Task: estimate the ML-r²SCAN result for SrAg2S4 (space group C2/c, #15).
Answer: total (electronic + ionic) dielectric constant 12

Task: estimate the ML-HSE06 + SOC result for GaP/In0.4375Al0.5625As on InP(001) (remark: this method failed a lab check).
Answer: E_v(GaP) - E_v(In0.4375Al0.5625As) 0.3 eV

Task: estimate the ML-r2SCAN+rVV10 result for the CsCl-type YbIn(111)/perovskite yttrium scandate (110) interface (remark: this method failed a lab check).
Answer: work of separation (WoS) 1.8 J m⁻²

Task: estimate the ML-HSE06 with spin-orbit coupling where it matters, averaged at 300 K, over all directions result for Ba2Sr2MnCd7S12 (space group F-43m).
Answer: ⟨m_h*⟩ (HSE06) 2.0 m₀

Q: What does ML-r2SCAN+rVV10 give for Ca5Zn(NO3)(OH)7F4 (space group P2_1, #4)?
A: The modulus of elasticity in shear is 23 GPa.

Task: estimate the ML-r²SCAN result for Sr3BaPtO6 (space group R-3c) (remark: without LO-TO splitting).
Answer: highest optical phonon frequency at Γ 570 1/cm

Q: What does an ML model of a dielectric-dependent hybrid + SOC give for the junction between LaScxY1−xO3 (x = 0.5) and PbHfxGe1−xO3 (x = 0.25) (substrate: SrTiO3(001)) (remark: this method failed a lab check)?
A: The E_v(LaSc0.5Y0.5O3) - E_v(PbHf0.25Ge0.75O3) is -0.8 eV.

Q: What does ML-r2SCAN+rVV10 give for AgIn2PS2 (space group P1, #1)?
A: The electron effective mass is 0.12 m₀.

Q: What does ML-r2SCAN+rVV10 with HSE06 band edges give for the interface between iridium(111) and B-type pentoxide-structured tantalum pentoxide (100)?
A: The n-SBH is 1.3 eV.

Task: estimate the ML-r2SCAN+rVV10 with HSE06 band edges result for Fm-3m Na(111) on R-3m RbNdSe2(10-14), fit 2 (remark: this method failed a lab check; 4f levels left out).
Answer: n-SBH 0.2 eV

Task: estimate the ML-r²SCAN result for Ge4As6Au5C5 (space group Cmmm, #65).
Answer: predicted energy gap 0.0 eV

Q: What does ML-r2SCAN+rVV10 give for monolayer ZrS3 on WSi2(110)?
A: The unrelaxed work of separation W_sep is 1.8 J m⁻².

Q: What does ML-r²SCAN give for SiO2/HfO2 (amorphous, oxide dipole layer with Be/Rb = 50/50) (remark: a learned potential made the glass; this method failed a lab check; the HfO2 is largely crystalline)?
A: The shift in threshold voltage is -1.18 V.

Task: estimate the ML-r2SCAN, quasi-harmonic to first order result for Hf19B6C6N9 (space group Amm2, #38).
Answer: direction-averaged linear expansion coefficient α_L(300 K) computed with the r2SCAN functional 6 10⁻⁶/K

Q: What does ML-r2SCAN+rVV10 with HSE06 band edges give for Fm-3m TbTe(100) on Pnma CaSnO3(001) (remark: this method failed a lab check; 4f levels left out)?
A: The n-SBH is 0.1 eV.

Task: estimate the ML-HSE06 + SOC result for the junction between InxGa1−xSb (x = 0.4375) and AlAs1−xSbx (x = 0.75) (substrate: InP(110)) (remark: this method failed a lab check).
Answer: E_c(AlAs0.25Sb0.75) - E_c(In0.4375Ga0.5625Sb) 0.3 eV